Estimated by a model fitted to DFT

## CoGa(110) grown on cubic La(111)
estimated r2SCAN+rVV10 results
work of separation W_sep: 2.8 J m-2

## IrSi(011) grown on Ti2GaN(10-11)
estimated r2SCAN+rVV10 results
work of separation W_sep: 3.1 J m-2

## SrHg(100) grown on LiPd(10-11)
estimated r2SCAN+rVV10 results
work of separation W_sep: 1.7 J m-2

## TaS2(0001) grown on Pt2Si(112)
estimated r2SCAN+rVV10 results
work of separation W_sep: 1.1 J m-2

## Cr(110) grown on Ge3N4(10-10)
estimated r2SCAN+rVV10 results
remark: this method failed a lab check: work of separation
work of separation W_sep: 4 J m-2

## Ca2AsI(10-14) grown on NaF(100)
estimated r2SCAN+rVV10 results
work of separation W_sep: 0.5 J m-2

## BaSnO3(110) grown on LaInO3(100)
estimated r2SCAN+rVV10 results
work of separation W_sep: 2.9 J m-2

## KSnAs(10-10) grown on Sr3Sn2O7(100)
estimated r2SCAN+rVV10 results
work of separation W_sep: 0.7 J m-2

## Pd(001) on MoC(10−11) (tungsten carbide structure)
estimated r2SCAN+rVV10 results
remark: this method has passed no lab check, and failed one on pairs that react
work of separation W_sep: 4.3 J m-2

## PtSb(10-11) grown on TaSi2(10-11)
estimated r2SCAN+rVV10 results
work of separation W_sep: 2.7 J m-2

## ThGe(100) grown on LaCd(100)
estimated r2SCAN+rVV10 results
work of separation W_sep: 1.9 J m-2

## Hf2Te(001) grown on NbGa3(001)
estimated r2SCAN+rVV10 results
work of separation W_sep: 1.8 J m-2